Estimated by a model fitted to DFT

- TbHg (111) [Pm-3m]/KF (100) [Fm-3m] interface: ML-estimated r2SCAN+rVV10 (remark: this method failed a lab check: work of separation) work of separation 0.6 J/m²
- LaCu2 (0001) [P6/mmm]/Ho (10-10) [P63/mmc] interface: ML-estimated r2SCAN+rVV10 work of separation 2.9 J/m²
- AuSn (10-10) [P63/mmc]/FePd (001) [P4/mmm] interface: ML-estimated r2SCAN+rVV10 work of separation 2.6 J/m²
- Si-ended Mo5Si3 (110) (W5Si3 structure)–CuAu (101) interface: ML-estimated r2SCAN+rVV10 (remark: this method has passed no lab check, and failed one on pairs that react) work of separation 2.6 J/m²
- P63/mmc Zr(0001) on P63/mmc V2GaC(10-10): ML-estimated r2SCAN+rVV10 work of separation 3.1 J/m²
- MnSb (10-10) [P63/mmc]/CuInSe2 (101) [I-42d] interface: ML-estimated r2SCAN+rVV10 (remark: this method failed a lab check: work of separation) work of separation 0.9 J/m²
- P6/mmm YCu5(0001) on Pm-3m LiTl(111): ML-estimated r2SCAN+rVV10 work of separation 2.3 J/m²
- NiSi (111) [Pnma]/CsS (101) [Immm] interface: ML-estimated r2SCAN+rVV10 (remark: this method failed a lab check: work of separation) work of separation 1.4 J/m²
- NiB (010) [Cmcm]/Mo3Si (110) [Pm-3n] interface: ML-estimated r2SCAN+rVV10 work of separation 3.9 J/m²
- Im-3m V(100) on Pm-3m TiTc(110): ML-estimated r2SCAN+rVV10 work of separation 4.6 J/m²
- CoSi2 (110) [Fm-3m]/ZnSnF6 (01-12) [R-3] interface: ML-estimated r2SCAN+rVV10 (remark: this method failed a lab check: work of separation) work of separation 0.6 J/m²
- Sr (0001) [P63/mmc]/Nb3Te4 (10-10) [P63/m] interface: ML-estimated r2SCAN+rVV10 work of separation 1.2 J/m²
- I4/mmm Gd2BiO2(001) on Cmmm BiTi8O7(010): ML-estimated r2SCAN+rVV10 work of separation 2.8 J/m²
- HfH2 (112) [I4/mmm]/SnO2 (110) [P42/mnm] interface: ML-estimated r2SCAN+rVV10 (remark: this method failed a lab check: work of separation) work of separation 2.5 J/m²
- CoSi (111) [P213]/Ca4As2O (001) [I4/mmm] interface: ML-estimated r2SCAN+rVV10 (remark: this method failed a lab check: work of separation) work of separation 1.7 J/m²
- NbN (10-12) [P-6m2]/NdMg2 (100) [Fd-3m] interface: ML-estimated r2SCAN+rVV10 work of separation 3.5 J/m²
- TbZn (110) [Pm-3m]/Zn2SnO4 (010) [Imma] [spinel (110)] interface: ML-estimated r2SCAN+rVV10 (remark: this method failed a lab check: work of separation) work of separation 4 J/m²
- La2O2Te (102) [I4/mmm]/GeSb2Te4 (0001) [R-3m] interface: ML-estimated r2SCAN+rVV10 work of separation 0.4 J/m²
- PbTi3O7 (001) [P21/m]/BaMg2As2 (0001) [P-3m1] interface: ML-estimated r2SCAN+rVV10 work of separation 1.1 J/m²
- Nb3Al2C (110) [P4132]/Rb2TeCl6 (110) [Fm-3m] interface: ML-estimated r2SCAN+rVV10 (remark: this method failed a lab check: work of separation) work of separation 2.1 J/m²
- RbBr (100) [Fm-3m]/ScAlCO (01-12) [R-3m] interface: ML-estimated r2SCAN+rVV10 work of separation 0.3 J/m²
- Pm-3m NiAl(110) on P63/mmc V2AlC(0001): ML-estimated r2SCAN+rVV10 work of separation 4.4 J/m²
- Pm-3m NbIr3(111) on P6/mmm La10Si8O3(10-10): ML-estimated r2SCAN+rVV10 work of separation 3.3 J/m²
- Ga2Te5 (100) [I4/m]/Cu2HgSiSe4 (010) [Pmn21] interface: ML-estimated r2SCAN+rVV10 work of separation 0.3 J/m²
- RuAl (100) [Pm-3m]/PbTe (100) [Fm-3m] interface: ML-estimated r2SCAN+rVV10 (remark: this method failed a lab check: work of separation) work of separation 2.9 J/m²
- Ru (10-10) [P63/mmc]/LaCuOSe (100) [P4/nmm] interface: ML-estimated r2SCAN+rVV10 (remark: this method failed a lab check: work of separation) work of separation 2.1 J/m²
- P-3m1 Ta2C(0001) on Fm-3m Li2S(111): ML-estimated r2SCAN+rVV10 (remark: this method failed a lab check: work of separation) work of separation 1 J/m²
- R-3m MoB2(10-14) on R-3m LiRhO2(0001): ML-estimated r2SCAN+rVV10 (remark: this method failed a lab check: work of separation) work of separation 0.8 J/m²
- TaAs2 (10-1) [C2/m]/Ti5Al2C3 (0001) [R-3m] interface: ML-estimated r2SCAN+rVV10 work of separation 3.4 J/m²
- Pm-3m ScPt3(100) on Pm-3m ThTe(111): ML-estimated r2SCAN+rVV10 work of separation 3.9 J/m²
- TaN (11-20) [P-62m]/CaHBr (001) [P4/nmm] interface: ML-estimated r2SCAN+rVV10 (remark: this method failed a lab check: work of separation) work of separation 0.3 J/m²
- Nb3Pt (110) [Pm-3n]/Y2O3 (110) [Ia-3] interface: ML-estimated r2SCAN+rVV10 (remark: this method failed a lab check: work of separation) work of separation 2.2 J/m²